Surrogate-model predictions

When Y3Ge5(001) [Fdd2] on BAs(110) [F-43m] is calculated with surrogate r2SCAN+rVV10 (remark: this method failed a lab check: work of separation), the work of separation W_sep is 1.35 J/m2. We ran surrogate r2SCAN+rVV10 on Y3Ge4(001) [Cmcm] on MoP(10-11) [P-6m2] and found that its work of separation W_sep is 2.5 J/m2. We ran surrogate r2SCAN+rVV10 on SrPd5(0001) [P6/mmm] on Rb2O(111) [Fm-3m] (remark: this method failed a lab check: work of separation) and found that its work of separation W_sep is 0.74 J/m2. When W2C(010) [Pbcn] on Li(110) [Im-3m] is calculated with surrogate r2SCAN+rVV10, the work of separation W_sep is 2.84 J/m2. When VB2(10-11) [P6/mmm] on CdS(111)A [F-43m] is calculated with surrogate r2SCAN+rVV10 (remark: this method failed a lab check: work of separation), the work of separation W_sep is 1.22 J/m2. We ran surrogate r2SCAN+rVV10 on Pmmn Cu3Al(001) on P42/nmc ZrO2(001) (remark: this method failed a lab check: work of separation) and found that its work of separation W_sep is 1.07 J/m2. When NaLuS2(10-14) [R-3m] on GaAs(100) [F-43m] is calculated with surrogate r2SCAN+rVV10, the work of separation W_sep is 0.85 J/m2. We ran surrogate r2SCAN+rVV10 on SnTe(110) [Fm-3m] on GdScO3(100) [Pnma] and found that its work of separation W_sep is 0.57 J/m2.